Estimates, from a fitted model

For each compound: ML-estimated band-gap energy [eV]; ML-estimated thermal conductivity [W/(m K)]; ML-estimated incompressibility [GPa]
Sr3Fe2Mn2Se2O5 | 1.47 2.3 81
Sr3MgTa1.99Sb0.01O9 (P-3m1) | 4.44 3.0 147
Cu2Ag8SnGe2Te10 | 0.64 0.29 35.0
Ca0.25Sr0.75H2 | 3.73 3.3 42.1
barium nitride (Ba3N2) (Ia-3) | 0.84 1.1 38.6
Cu1.99Zn1.03Sn0.891Te0.099Se4 | 1.01 3.1 61
YCr3B4O12 | 3.49 7.6 192
Cs0.04Rb0.96GdS2 | 3.81 2.0 44.3
Na2Al2SeS3 | 3.85 1.6 32.7
cesium nitrite (CsNO2) | 3.51 1.2 16.0
Si0.73In0.27Bi2Te4 | 0.29 0.62 35.1
Na3AlSb2 | 1.13 1.4 24.2
Ta2Mo2O9 | 1.32 5.0 200
SrLi2SiS4 | 4.34 2.3 47.1
Li1.1Cu0.9SnS3 | 1.56 1.7 48.0
Si15O8N25 | 5.84 32 113
CsPbI0.68Br2.32 | 2.26 0.23 13.9
InSb0.99C0.01 | 0.16 10 47.5
Sn0.92Ge0.08Se | 0.84 1.0 34.2
Er2.8B0.2Mg0.5SiS7 | 2.72 1.1 76
Ag2CdPt3Ga2S8 | 1.66 1.3 77
BaSiAg2Se4 (I-42m) | 1.78 0.50 43.1
H2TiTeO6 | 3.44 3.1 68
Ag2Te0.9Se0.1 | 0.21 0.25 59